Estimated by a model fitted to DFT

At the surrogate r²SCAN+rVV10 level, MoB (001)/Y2C (0001) shows a work of separation of 3.4 J/m².
At the surrogate r²SCAN+rVV10 level, VTc (100)/CrO2 (110) shows a work of separation of 4.8 J/m².
According to surrogate r²SCAN+rVV10, WN (10-12)/AgInSe2 (101) (remark: this method failed a lab check: work of separation) has a work of separation of 2.4 J/m².
According to surrogate r²SCAN+rVV10, Co2B (110)/Y2C (10-14) has a work of separation of 3.8 J/m².
According to surrogate r²SCAN+rVV10, Pd2B (010)/Sn (110) has a work of separation of 2.1 J/m².
At the surrogate r²SCAN+rVV10 level, the Sr (111)/Y2SiO5 (001) (X2 oxyorthosilicate type) interface (remark: this method failed a lab check: a work of adhesion's change between two substrates) shows a work of separation of 1 J/m².
At the surrogate r²SCAN+rVV10 level, ZrW2 (110)/Ni3Se2 (01-12) shows a work of separation of 3.3 J/m².
According to surrogate r²SCAN+rVV10, Ni2In3 (01-11)/TiC (100) has a work of separation of 2.4 J/m².
At the surrogate r²SCAN+rVV10 level, Na (110)/Ta2N (0001) shows a work of separation of 1.7 J/m².
At the surrogate r²SCAN+rVV10 level, CuAu(101) on MgCO3(10−14) (calcite structure) (remark: this method failed a lab check: a work of adhesion's change between two substrates) shows a work of separation of 0.6 J/m².
According to surrogate r²SCAN+rVV10, Zr5Si3 (10-11)/PbTe (111) (remark: this method failed a lab check: work of separation) has a work of separation of 2.1 J/m².
According to surrogate r²SCAN+rVV10, KO (111)/AlF3 (0001) has a work of separation of 0.5 J/m².
According to surrogate r²SCAN+rVV10, AlAs (110)/BaSrTi2O6 (110) [perovskite (100)] has a work of separation of 1.1 J/m².
According to surrogate r²SCAN+rVV10, P6/mmm YCu5(10-10) on Fm-3m NaF(100) (remark: this method failed a lab check: work of separation) has a work of separation of 0.7 J/m².
According to surrogate r²SCAN+rVV10, LaCuOSe (101)/NdSF (001) has a work of separation of 0.9 J/m².
According to surrogate r²SCAN+rVV10, YSe (100)/BP (100) (remark: this method failed a lab check: work of separation) has a work of separation of 1.7 J/m².